Calculated results with some random noise added

Crystal, System, Method, Transition level above valence band (0/-1) [eV]
m-HfO2, yttrium in place of one hafnium atom beside silicon on the hafnium site, approximate HSE06, 0.83